# Machine-learning estimates for possibly hypothetical materials (not simulated directly)

When the (10$\bar{1}$4) rhombohedral S$_{2}$TlY surface (#166) (from the bulk band edges) is calculated with ML-r2SCAN+rVV10, the valence band maximum below the vacuum level is 4.41 eV. We ran ML-HSE06 on the (1$\bar{1}$1) triclinic GeInS$_{5}$Ta surface (#2) (from the bulk band edges) and found that its valence band maximum below the vacuum level is 6.16 eV. We ran ML-r2SCAN on the (10$\bar{1}$) monoclinic Ca$_{4}$O$_{9}$Ta$_{2}$ surface (#14) (from the bulk band edges) and found that its valence band maximum below the vacuum level is 6.46 eV. When the (112) orthorhombic Be$_{2}$MgSe$_{3}$ surface (#44) (from the bulk band edges) is calculated with ML-r2SCAN+rVV10, the valence band maximum below the vacuum level is 6.10 eV. When the (210) monoclinic Ba$_{2}$Mn$_{2}$Ni$_{2}$O$_{12}$UW surface (#4) (from the bulk band edges) is calculated with ML-HSE06, the valence band maximum below the vacuum level is 5.40 eV. We ran ML-HSE06 on the (001) monoclinic Ac$_{2}$N$_{6}$PaPu surface (#14) (from the bulk band edges) and found that its valence band maximum below the vacuum level is 3.26 eV. When the (0001) surface of Be2BAsSeS (P3m1) (from the bulk band edges) is calculated with ML-HSE06, the valence band maximum below the vacuum level is 6.33 eV. When the (111) monoclinic Mn$_{2}$O$_{7}$Sb$_{2}$ surface (#12) (from the bulk band edges) is calculated with ML-HSE06, the valence band maximum below the vacuum level is 6.57 eV. When the (010) orthorhombic Ca$_{3}$O$_{5}$Zn$_{2}$ surface (#36) (from the bulk band edges) is calculated with ML-HSE06, the valence band maximum below the vacuum level is 5.98 eV. We ran ML-HSE06 on the (0001) rhombohedral B$_{2}$InIrO$_{6}$ surface (#148) (from the bulk band edges) and found that its valence band maximum below the vacuum level is 5.86 eV. We ran ML-r2SCAN on the (111) surface of C5H8BrIN2OS (P-1) (from the bulk band edges) and found that its valence band maximum below the vacuum level is 5.92 eV. We ran ML-HSE06 on the (02-3) surface of C13H12N2O2 (P-1) (from the bulk band edges) and found that its valence band maximum below the vacuum level is 5.88 eV. When the (01-12) surface of Sr3CaBi2O9 (P-3m1) (from the bulk band edges) is calculated with ML-r2SCAN, the valence band maximum below the vacuum level is 5.93 eV. When the (10$\bar{1}$4) rhombohedral FrS$_{2}$Y surface (#166) (from the bulk band edges) is calculated with ML-r2SCAN+rVV10, the valence band maximum below the vacuum level is 4.64 eV. We ran ML-r2SCAN on the (100) monoclinic Ba$_{2}$Hf$_{3}$O$_{8}$ surface (#12) (from the bulk band edges) and found that its valence band maximum below the vacuum level is 3.13 eV. We ran ML-r2SCAN on the (010) orthorhombic AgO$_{4}$ScSi surface (#62) (from the bulk band edges) and found that its valence band maximum below the vacuum level is 6.16 eV. When the (010) monoclinic Cu$_{2}$S$_{3}$SeSiZn surface (#8) (from the bulk band edges) is calculated with ML-r2SCAN, the valence band maximum below the vacuum level is 5.57 eV. We ran ML-HSE06 on the (010) monoclinic BN$_{4}$PZn$_{2}$ surface (#7) (from the bulk band edges) and found that its valence band maximum below the vacuum level is 6.55 eV. When the (111) triclinic KLi$_{3}$O$_{4}$Zr surface (#2) (from the bulk band edges) is calculated with ML-r2SCAN, the valence band maximum below the vacuum level is 4.42 eV. When the (107) tetragonal Al$_{2}$S$_{2}$Se surface (#109) (from the bulk band edges) is calculated with ML-r2SCAN+rVV10, the valence band maximum below the vacuum level is 6.21 eV. We ran ML-r2SCAN on the (110) cubic C$_{3}$Cr$_{2}$N$_{6}$ surface (#225) (from the bulk band edges) and found that its valence band maximum below the vacuum level is 6.09 eV. When the (10$\bar{1}$) monoclinic GdNaS$_{4}$Si surface (#4) (from the bulk band edges) is calculated with ML-r2SCAN+rVV10, the valence band maximum below the vacuum level is 5.88 eV. We ran ML-HSE06 on the (0001) hexagonal MoN$_{2}$ surface (#194) (from the bulk band edges) and found that its valence band maximum below the vacuum level is 7.17 eV. We ran ML-r2SCAN on the (100) monoclinic Ca$_{2}$O$_{6}$SbSc surface (#12) (from the bulk band edges) and found that its valence band maximum below the vacuum level is 6.64 eV.